* Rb2CuTiO4 (P-1): ML-r2SCAN+U, with HSE06's ε∞ ε(0) 8.0
* amorphous SiN0.923 (mass density 2.360 g cm⁻³): ML-r2SCAN+rVV10 (remark: a learned potential made the glass) formation energy relative to the pure elements -0.74 eV per atom
* BL As2TeO6: ML-r2SCAN+rVV10 (remark: this method failed a lab check) work of adhesion 0.422 J/m^2
* ErRhS3 (Pnma): ML-DFT (r2SCAN) valence-band hole effective mass 1.08 m0
* Mg3Cd6Te2Se4S3 (P-1): ML-r2SCAN+rVV10 bulk modulus K 48.2 GPa
* Cs12Sc10Ag5Hg4Pt9 (I4mm): ML-DFT (r2SCAN) shear modulus of elasticity 9.2 GPa
* Mn2V3F10 (C2/m): ML-hybrid DFT (HSE06) estimated VBM–CBM gap 2.95 eV
* Sr2Ca2In2Ba (011) (Cmmm): ML-DFT (r2SCAN) E_vac − E_F 2.63 eV
* amorphous Ga21.8Ti15.2O63: ML-r2SCAN with HSE06's shift (remark: a learned potential made the glass; this method failed a lab check) estimated Tauc gap 4.26 eV
* amorphous Ga46Al36W18 oxide: ML-r2SCAN+rVV10 (remark: a learned potential made the glass) mass density (ρ) 4.85 g cm⁻³
* ThGeO (Cmcm): ML-DFT (r2SCAN) enthalpy of formation -2.43 eV per atom
* ordered Sb2Se1.5S1.5 (Pmc2_1), H_i: an ML model of the study of a defect (r2SCAN+rVV10, against HSE06's band edges) (remark: further charges may be stable) energy of formation of the defect with the Fermi energy at the gap centre, in the growth limit that favours it 0.75 eV
* Nd2Mn2O7 (P21): ML-r2SCAN+U bulk modulus K 176 GPa
* orthorhombic MgGeN2(120)/cubic InAs(110) heterointerface: ML-r2SCAN+rVV10 with HSE06 band edges valence band offset of the film with respect to the substrate -1.54 eV
* hexagonal ZnS(10-10) [4H polytype]/rhombohedral Ag3AsSe3(11-20) heterointerface: ML-r2SCAN+rVV10 with HSE06 band edges valence band offset of the film with respect to the substrate -1.37 eV
* GaS (Pnnm), V_S: ML-hybrid DFT (HSE06) (remark: further charges may be stable) transition level ε(0/-1) measured from the VBM 1.88 eV